Estimated by a model fitted to DFT

| Compound | System | Functional | Migration barrier [eV] |
|---|---|---|---|
| rhombohedral yttrium oxyfluoride | diffusion of the Nb_Y-V_Y complex, 1- charge state | ML-predicted HSE | 3.4 |
| rutile stannic oxide | N interstitial migration, 2+ charge state | ML-estimated HSE | 1.47 |